{"formula": "C₄Ta₃Ti", "sg": "Pm3̄m", "xc": "ML-DFT (r2SCAN)", "B_0 [GPa]": 326}
{"formula": "Au₁₀B₁₅Hf₁₂Y₁₈", "sg": "P6̄2m", "case": "Au–Y exchange defect, charge: 0", "xc": "ML-DFT (r2SCAN)", "site-exchange energy for two neighboring atoms [eV]": 2.18}
{"formula": "V4GaC3", "sg": "P63/mmc", "case": "(10-10) surface", "xc": "ML-DFT (r2SCAN)", "work function φ [eV]": 4.23}
{"formula": "a-Al₂O₃/crystalline BeZnN₂ interface, with 4.5 interfacial O atoms per nm²", "xc": "ML-DFT (r2SCAN)", "remark": "a learned potential made the glass; this method failed a lab check", "eWF [eV]": 4.69}
{"formula": "In₀.₇₅Al₀.₂₅As₀.₈₇₅Sb₀.₁₂₅/Ga₀.₉₃₇₅In₀.₀₆₂₅Sb interface, pseudomorphic on Al₀.₅₆₂₅Ga₀.₄₃₇₅Sb(001)", "xc": "ML-HSE06+SOC", "remark": "this method failed a lab check", "valence-band edge of In₀.₇₅Al₀.₂₅As₀.₈₇₅Sb₀.₁₂₅ above that of In₀.₀₆₂₅Ga₀.₉₃₇₅Sb [eV]": -0.51}
{"formula": "scandium(0001)/α-In₂Se₃ monolayer (tetrahedral indium down) contact", "xc": "ML-r²SCAN+rVV10", "unrelaxed W_sep [J/m^2]": 6.23}
{"formula": "Co₆Gd₆Mn₄O₃₇V₆", "sg": "P1̄", "xc": "ML-r²SCAN+U and HSE06", "electronic dielectric constant": 4.97}
{"formula": "Ga₄HgP₄Se", "sg": "Cm", "xc": "ML-hybrid DFT (HSE06)", "predicted E_gap [eV]": 1.85}
{"formula": "amorphous La53Hf47 oxynitride with 15% N", "xc": "ML-r²SCAN+rVV10", "remark": "a learned potential made the glass", "energy of formation ΔE_f [eV atom⁻¹]": -3.41}
{"formula": "MgTe", "sg": "P6₃/mmc", "case": "strontium substituting for tellurium", "xc": "an ML model of the study of a defect (r²SCAN+rVV10, against HSE06's band edges)", "remark": "further charges may be stable", "E_form (mid-gap Fermi level, growth conditions favoring the defect) [eV]": 2.14}
{"formula": "TiZn₃/diamond(110)", "xc": "ML-r²SCAN with HSE06 band edges", "remark": "this method failed a lab check", "n-type SBH [eV]": 4.27}
{"formula": "amorphous Ga60W13Al14Nb13 oxide", "xc": "ML-r²SCAN+rVV10", "remark": "a learned potential made the glass", "mass density ρ_m [g/cc]": 4.97}